None of the values below was calculated or measured; each is a machine-learned estimate of what the named method would yield. Some random noise has been added.

Result for the Ir(001)/LiTaO3(10-10) (lithium niobate structure) junction incorporating B at an areal density of 5.7 nm^-2 (remark: this method failed a lab check: a work of adhesion's change between two substrates), ML-predicted r2SCAN+rVV10 level, relaxed work of separation (impurity left on the energetically preferred surface): 2.0 J/m2.
Result for Re(0001) deposited over S at 4.5 atoms per nm² on MgWO4(-111) (wolframite structure) (remark: not checked against measurements), ML-predicted r2SCAN level, interfacial work of separation (both surfaces relaxed, impurity retained by the one that binds it more strongly): about 0.1 J/m².
With ML-predicted r2SCAN+rVV10, the work of separation for ZrO2(111) (baddeleyite structure) covered first with 7.1 N atoms per square nanometre and then with Pd(111) (remark: this method failed a lab check: a work of adhesion's change between two substrates) is about 0.3 J/m2.
If you need the interfacial work of separation for the Co(0001)/Ta2O5(100) (B-type pentoxide structure) interface after the addition of 6.2e14 H atoms per square centimetre (remark: not checked against measurements), ML-predicted r2SCAN gives 0.8 J/m2.
What does ML-predicted r2SCAN+rVV10 give for the work of separation (relaxed, with the impurity staying on whichever surface gives the lower energy) of Ba(110) bonded to Sc2O3(110) (bixbyite structure) with an amount of H equivalent to 1.50 ML in between (remark: this method failed a lab check: a work of adhesion's change between two substrates)? 0.9 J/m2.
Turning to the Pd(111)/Si3N4(10-10) (β-silicon nitride structure) interface with 13.6 B atoms per square nanometre (remark: this method failed its lab check), the ML-predicted r2SCAN+rVV10 relaxed film-substrate work of separation amounts to 2.9 J/m².
The ML-predicted r2SCAN value of the relaxed separation work (lower of the values for leaving the impurity on the film or on the substrate) for a film of Ca(001) on ReB2(11-20) (rhenium diboride structure) with F at an areal density of 12.5 nm^-2 at the interface (remark: not checked against measurements) is 2.11 J/m2.
The entry for Au(001) deposited over 1.9e14 P atoms per square centimetre on rutile-type ZnF2(110) (remark: this method failed a lab check: a work of adhesion's change between two substrates) records the ML-predicted r2SCAN+rVV10 work of separation (relaxed, with the impurity staying on whichever surface gives the lower energy) as 0.5 J/m².
Checked the ML-predicted r2SCAN relaxed film-substrate work of separation for an overlayer of Sn(100) on V-ended 211 MAX-type V2AlC(0001) with a sheet density of 5.2e14 Cr atoms per cm² at the buried interface (remark: not checked against measurements) and got about 3.19 J/m2.
ML-predicted r2SCAN+rVV10 | Pt(001)/antifluorite-type Li2O(110) with 4.5e14 N atoms per square centimetre between film and substrate (remark: this method failed a lab check: a work of adhesion's change between two substrates) | work of separation after relaxation | about 1.22 J/m2
Using ML-predicted r2SCAN+rVV10, we find that the impurity-modified work of separation for Ag(001) on SnO2(110) (rutile structure) with 9.3 atoms of N per square nanometre trapped beneath the film (remark: this method failed a lab check: a work of adhesion's change between two substrates) is 0.4 J/m2.
For the separation energy per unit area (after relaxation, impurity kept on the side that minimizes the energy) for Na(110) on OsB2(110) (ruthenium diboride structure) with 3.6e14 atoms/cm² of N trapped beneath the film (remark: not checked against measurements), the ML-predicted r2SCAN value is about 1.7 J/m2.
We consider an overlayer of Cu(001) on TaN(110) (rock salt structure) with 1.2e15 atoms/cm² of B at the buried interface (remark: this method has passed no lab check, and failed one on pairs that react), for which the ML-predicted r2SCAN+rVV10 relaxed work of adhesion is 3.4 J/m².
The value we adopt for the ML-predicted r2SCAN relaxed separation work of FeSi-type CoSi(001) covered first with 12.5 atoms of Cr per square nanometre and then with Ga(010) (remark: not checked against measurements) is about 3.2 J/m².
